Approximate values: calculated results with some random noise added.

Here the (0/2−) thermodynamic transition level above the valence band edge for Ge on Al's site next to Zn on Al's site in α-Al2O3 (R-3c) is given by approximate PBE0 as 6.8 eV.
For B on a lattice site neighboring Al on a lattice site in c-Si, the (1−/2−) thermodynamic transition level above the valence band edge at the approximate r2SCAN level of theory is 0.3 eV.
In this work, the (1+/0) thermodynamic transition level above the valence band edge for a Zr atom occupying a Hf lattice site neighboring a Si atom occupying a Hf lattice site in polar orthorhombic HfO2 (Pca21, No. 29) at the approximate r2SCAN level is about 0.92 eV.
Property: (1−/2−) thermodynamic transition level above the valence band edge; system: H at an interstitial site neighboring a W atom occupying a Hf lattice site in monoclinic HfO2 (remark: some electrons of W_Hf–H_i(-2) may be the host's own); approximate HSE06 value: about 4.82 eV.
For a system consisting of a N atom occupying an O lattice site neighboring a Ge atom occupying a La lattice site in A-type La2O3 (remark: Ge_La–N_O(+5) may not be converged), the approximate HSE06 (5+/3+) thermodynamic transition level above the valence band edge is about 1.7 eV.
Approximate PBE0 | H at an interstitial site neighboring H at an interstitial site in wurtzite ZnO | (2+/0) thermodynamic transition level above the valence band edge | about 2.45 eV
In this work, the (1−/3−) thermodynamic transition level above the valence band edge for H at an interstitial site neighboring a Ge vacancy in α-quartz GeO2 (P3121, No. 152) (remark: v_Ge–H_i(-3) may not be converged; v_Ge–H_i can rearrange into a lower defect) at the approximate PBE0 level is about 4.7 eV.
The approximate r2SCAN prediction for the (2+/1+) thermodynamic transition level above the valence band edge of an oxygen divacancy in o-HfO2 (Pca21, No. 29) is 2.8 eV.
In this work, the (0/1−) thermodynamic transition level above the valence band edge for a Si vacancy neighboring a B atom occupying a Si lattice site in 4H-SiC (P63mc, No. 186) (remark: B_Si–v_Si(0) can rearrange into a lower defect; B_Si–v_Si can rearrange into a lower defect) at the approximate r2SCAN level is 0.7 eV.
Here the (2−/3−) thermodynamic transition level above the valence band edge for a Si-on-N antisite defect neighboring a P atom occupying a Si lattice site in beta-Si3N4 (remark: P_Si–Si_N(-2) can rearrange into a lower defect; some electrons of P_Si–Si_N(-3) may be the host's own; P_Si–Si_N can rearrange into a lower defect) is given by approximate PBE0 as 5.6 eV.
The approximate HSE06 (2+/0) thermodynamic transition level above the valence band edge for a F atom occupying an O lattice site neighboring a F atom occupying an O lattice site in corundum (Al2O3) is about 6.33 eV.
Our approximate r2SCAN estimate of the (2+/1+) thermodynamic transition level above the valence band edge for an As-on-B antisite defect neighboring an As-on-B antisite defect in cubic BAs is 0.33 eV.
Question: For Ga on Al's site next to Y on Al's site in α-Al2O3 (R-3c), what is the (1+/0) thermodynamic transition level above the valence band edge in approximate PBE0? Answer: 0.06 eV.
The approximate r2SCAN functional places the (1−/2−) thermodynamic transition level above the valence band edge for Be on Ga's site next to Cu on Ga's site in zinc-blende GaAs (F-43m) at about 0.70 eV.
Our approximate PBE0 estimate of the (6+/5+) thermodynamic transition level above the valence band edge for a Si atom occupying a Sc lattice site neighboring a N atom occupying an O lattice site in cubic Sc2O3 (remark: N_O–Si_Sc(+6) may not be converged; the host may rearrange around N_O–Si_Sc(+6)) is 1.05 eV.
As for Cl on O's site next to F on O's site in β-Ga2O3 (C2/m) (remark: the host may rearrange around Cl_O–F_O(0); at or just beyond a band edge in HSE06), the (2+/0) thermodynamic transition level above the valence band edge with approximate PBE0 comes out at 4.4 eV.
For Cl on O's site next to interstitial H in β-Ga2O3 (C2/m), we find the approximate HSE06 (2+/0) thermodynamic transition level above the valence band edge to be 4.32 eV.
The approximate PBE0 data give the (1−/2−) thermodynamic transition level above the valence band edge for a Ti atom occupying a Hf lattice site in zircon-type HfSiO4 as about 6.64 eV.
